Q: What does ML-PBEsol + SOC give for Hf<sub>2</sub>ZrSi<sub>6</sub> in C2, monoclinic?
A: The ρ(300 K) is 16.2 μΩ-cm.

Q: What does ML-r2SCAN+rVV10 give for VS<sub>2</sub>/single-layer InSe?
A: The unrelaxed interfacial cleavage energy is 0.25 J/m2.

Q: What does ML-r²SCAN give for AgBS<sub>2</sub>O<sub>8</sub> in P4/ncc, tetragonal?
A: The κ<sub>L</sub> (avg., isotopically pure, 300 K, r2SCAN-BTE) is 1.28 W/mK.

Q: What does ML-r²SCAN give for RbNiNpS<sub>3</sub>(001) surface in P2<sub>1</sub>/m, monoclinic?
A: The vacuum work function is 2.45 eV.